Output of a DFT surrogate for possibly hypothetical materials

ML-PBEsol with spin–orbit coupling predicts that Sr3Ni2Al9 (Immm) has a resistivity at 300 K of 30.1 μΩ cm.
ML-r2SCAN meta-GGA predicts that Sc2MgN (P63/mmc) has a resistivity at 300 K of 28.4 μΩ cm.
ML-r2SCAN meta-GGA gives Sr2Cu3Zn8Al6 (R-3m) a resistivity at 300 K of 17.4 μΩ cm.
ML-r2SCAN meta-GGA gives RuP (Cmmm) a resistivity at 300 K of 43.9 μΩ cm.
ML-r2SCAN meta-GGA gives Pr6Cr8Cu7Rh (Pm) a resistivity at 300 K of 136 μΩ cm.
ML-r2SCAN meta-GGA gives SrCr2 (P6/mmm) a resistivity at 300 K of 48 μΩ cm.
ML-r2SCAN meta-GGA gives PbW4O12 (P-4m2) a resistivity at 300 K of 20.4 μΩ cm.
ML-r2SCAN meta-GGA gives MgVB4 (P6/mmm) a resistivity at 300 K of 14.7 μΩ cm.
ML-r2SCAN meta-GGA gives LaGaSn (P63/mmc) a resistivity at 300 K of 43.8 μΩ cm.
ML-DFT (PBEsol) gives Ca3AuGe3 (Pmmn) a resistivity at 300 K of 53 μΩ cm.
ML-r2SCAN meta-GGA gives TiCu2P2 (P-3m1) a resistivity at 300 K of 25.6 μΩ cm.
ML-r2SCAN meta-GGA predicts that ZrTi4Al2Si (P63/mmc) has a resistivity at 300 K of 55 μΩ cm.
ML-r2SCAN meta-GGA predicts that Hf4GeC3 (P63/mmc) has a resistivity at 300 K of 20.6 μΩ cm.
ML-DFT (PBEsol) gives Cu8Sn (I4/mmm) a resistivity at 300 K of 4.29 μΩ cm.
ML-r2SCAN meta-GGA gives Zr2Be2C3 (R-3m) a resistivity at 300 K of 17.1 μΩ cm.
ML-r2SCAN meta-GGA predicts that Zr4PtZn4 (C2/m) has a resistivity at 300 K of 79 μΩ cm.
ML-r2SCAN meta-GGA gives W19MoSi4 (R32) a resistivity at 300 K of 22.8 μΩ cm.
ML-PBEsol with spin–orbit coupling gives La3Al2Mg2 (Immm) a resistivity at 300 K of 104 μΩ cm.
ML-r2SCAN meta-GGA predicts that Cr5B2 (P4/mbm) has a resistivity at 300 K of 62 μΩ cm.
ML-DFT (PBEsol) predicts that CuMg2N2 (I4/mmm) has a resistivity at 300 K of 25.8 μΩ cm.
ML-DFT (PBEsol) gives Co2MoGe (Fm-3m) a resistivity at 300 K of 58 μΩ cm.
ML-r2SCAN meta-GGA gives InTi2N (Cmmm) a resistivity at 300 K of 34.3 μΩ cm.
ML-r2SCAN meta-GGA predicts that KBeMnSe3 (Cmcm) has a resistivity at 300 K of 95 μΩ cm.
ML-r2SCAN meta-GGA gives LuPdIn (P-62m) a resistivity at 300 K of 41.0 μΩ cm.
ML-r2SCAN meta-GGA gives MnCuSb2 (I4/mmm) a resistivity at 300 K of 26.2 μΩ cm.
ML-r2SCAN meta-GGA gives Mg2Sc8Bi6IrPd (I4/mmm) a resistivity at 300 K of 73 μΩ cm.
ML-r2SCAN meta-GGA predicts that YMg3In4Pd4 (Pc) has a resistivity at 300 K of 22.1 μΩ cm.
ML-r2SCAN meta-GGA gives HfTi3Ir4GeSb3 (R3m) a resistivity at 300 K of 162 μΩ cm.
ML-PBEsol with spin–orbit coupling predicts that Sr2Pt3 (Immm) has a resistivity at 300 K of 18.8 μΩ cm.
ML-r2SCAN meta-GGA gives ZrSc2Ge4N5 (Pm-3m) a resistivity at 300 K of 34.9 μΩ cm.
ML-DFT (PBEsol) predicts that Hf5ZrIn6 (Cmmm) has a resistivity at 300 K of 17.9 μΩ cm.
ML-r2SCAN meta-GGA gives Y3ScGa6Cu6Pd2 (P-3m1) a resistivity at 300 K of 28.2 μΩ cm.